Machine-learning estimates, not calculations

Compound; Method; Remark; Interface separation energy [J/m^2]
I4/mmm ZrH2(101) on Pm-3m PrB6(111); ML-predicted r²SCAN+rVV10; -; 2.05
Ti3InN(100)/Pt2Si(100); ML-predicted r²SCAN+rVV10; -; 3.4
LaSF(001)/CdSiAs2(110); ML-predicted r²SCAN+rVV10; -; 0.77
CsAu(100)/KLaS2(10-14); ML-predicted r²SCAN+rVV10; -; 0.4
Ti2GaC(0001)/GaSb(110); ML-predicted r²SCAN+rVV10; this method failed a lab check: work of separation; 2.83
fcc Co(100)/TiAl(110); ML-predicted r²SCAN+rVV10; -; 4.38
P-3m1 Ta2C(0001) on Fm-3m Ca(110); ML-predicted r²SCAN+rVV10; -; 1.91
Ti3AlC(100)/Zr2InN(0001); ML-predicted r²SCAN+rVV10; -; 4.01
MgAg(100)/ZrGe(010); ML-predicted r²SCAN+rVV10; -; 1.89
VNi3(001)/BaS(100); ML-predicted r²SCAN+rVV10; this method failed a lab check: work of separation; 1.24
I4/mmm WSi2(101) on Im-3m Fe(110); ML-predicted r²SCAN+rVV10; -; 4.19
Ni(100)/YRh2(100); ML-predicted r²SCAN+rVV10; -; 3.46